{"compound": "MgSbCr", "space_group": "F-43m", "system": "(331) slab", "method": "ML-r2SCAN+rVV10", "surface energy [J/m2]": 0.9}
{"compound": "Mn3YNi", "space_group": "C2/m", "system": "(100) slab", "method": "ML-r²SCAN", "work function [eV]": 3.4}
{"compound": "CsSc3S5", "space_group": "C2/m", "system": "(201) surface", "method": "ML-r2SCAN+rVV10", "ionization potential [eV]": 5.1}
{"compound": "magnesium orthogermanate (Mg2GeO4)", "space_group": "Fd-3m", "system": "hydrogen in an interstitial position, defect formation energy minimized over growth conditions", "method": "ML-r2SCAN with HSE06 band edges", "remark": "further charges may be stable", "formation energy with Fermi level in mid gap [eV]": 1.0}
{"compound": "Ba3Lu2MoO9", "space_group": "P-3m1", "system": "neutral O vacancy, O-rich", "method": "ML-r²SCAN", "formation energy [eV]": 4.7}
{"compound": "Zr5LaSi2N", "space_group": "C2/c", "method": "ML-PBEsol", "resistivity at 300 K [μΩ cm]": 145}
{"compound": "FeCo2Ni6As18", "space_group": "Pbca", "method": "ML-r²SCAN", "shear modulus [GPa]": 86}
{"compound": "PbTiO3/CaHf0.5Sn0.5O3 on K0.5Ag0.5Ta0.75Sb0.25O3(001)", "method": "an ML model of a dielectric-dependent hybrid with spin–orbit coupling", "remark": "this method failed a lab check", "electron barrier from the first layer into the second [eV]": 2.7}
{"compound": "Ca2SeTe", "space_group": "R-3m", "system": "(10-17) slab, from the bulk band edges", "method": "ML-HSE06", "ionization potential [eV]": 5.1}
{"compound": "SrMg4Ge2", "space_group": "P42/mnm", "system": "(100) surface", "method": "ML-r²SCAN", "surface energy [J/m2]": 0.8}
{"compound": "CeMgSn", "space_group": "I4/mmm", "system": "(001) surface", "method": "ML-r²SCAN", "work function [eV]": 2.6}
{"compound": "BP (001)–HfSi2 interface", "method": "ML-r²SCAN", "interface energy [J/m²]": 1.0}
{"compound": "a-Ge31Ag7Se33Te29", "method": "ML-r2SCAN+rVV10", "remark": "a learned potential made the glass", "formation energy [eV/atom]": -0.1}
{"compound": "amorphous 80.4HfO2–13.8SrO–5.8Al2O3 (mol%)", "method": "ML-r²SCAN", "remark": "a learned potential made the glass", "static dielectric constant": 17}
{"compound": "Li6Cu2O2(O2)3", "space_group": "R3m", "system": "(0001) surface", "method": "ML-r2SCAN+rVV10", "surface energy [J/m2]": 0.7}
{"compound": "Nb3SbTe3", "space_group": "P63/m", "system": "(30-34) slab", "method": "ML-PBEsol", "surface energy [J/m2]": 0.9}
{"compound": "Ta2CSb2", "space_group": "R-3m", "system": "neutral missing antimony atom, Sb-rich conditions", "method": "ML-r²SCAN", "formation energy [eV]": 1.3}
{"compound": "potassium iron(III) sulfate (KFe(SO4)2)", "space_group": "C2/m", "method": "ML-r2SCAN+U", "remark": "without LO-TO splitting", "highest zone-center phonon [cm-1]": 1290}
{"compound": "amorphous Ge9Si3S88", "method": "ML-r2SCAN+D3", "remark": "a learned potential made the glass", "formation energy [eV/atom]": -0.1}
{"compound": "Ag5TeSe2", "space_group": "I4/mmm", "method": "ML-r2SCAN+rVV10", "estimated band gap [eV]": 0.0}
{"compound": "Sn2GeF6", "space_group": "P-1", "system": "(-211) slab", "method": "ML-r2SCAN+rVV10", "surface energy [J/m2]": 0.2}
{"compound": "TlPHS3", "space_group": "C2/m", "method": "ML-r²SCAN", "bulk modulus [GPa]": 15}
{"compound": "Mn4Cu", "space_group": "Fmmm", "system": "(010) surface", "method": "ML-r²SCAN", "work function [eV]": 4.2}
{"compound": "KNbO3/SrHfO3 heterostructure, pseudomorphic on SrTiO3(001)", "method": "an ML model of a dielectric-dependent hybrid with spin–orbit coupling", "remark": "this method failed a lab check", "electron barrier from the first layer into the second [eV]": 3.1}
{"compound": "MgPdAl6", "space_group": "P4/mmm", "method": "ML-r²SCAN", "shear modulus [GPa]": 35}
{"compound": "CaLaNiTaO6", "space_group": "Pc", "method": "ML-r2SCAN+U", "remark": "without LO-TO splitting", "highest zone-center phonon [cm-1]": 785}
{"compound": "Bi (0001)/ML GaS contact", "method": "ML-r2SCAN+rVV10 with HSE06 band edges", "remark": "this method failed a lab check", "electron barrier [eV]": 0.5}
{"compound": "chalcopyrite CdSiSb2", "system": "lithium-on-cadmium substitution", "method": "ML-r2SCAN+rVV10 with HSE06 band edges", "remark": "further charges may be stable", "transition level above valence band (0/-1) [eV]": 0.0}
{"compound": "AlMo3O6", "space_group": "P-62m", "method": "ML-HSE06", "estimated band gap [eV]": 1.3}
{"compound": "Pt2MnSi", "space_group": "Pnma", "system": "(210) slab", "method": "ML-r²SCAN", "surface energy [J/m2]": 1.4}
{"compound": "CuAu (101) coating on wurtzite-type ZnO (10−10)", "method": "ML-r2SCAN+rVV10", "remark": "this method failed a lab check", "work of separation [J/m²]": 1.4}
{"compound": "crystalline MoY/HfO2 stack", "method": "ML-r²SCAN", "remark": "a learned potential made the glass", "unrelaxed work of separation [J/m²]": 3.7}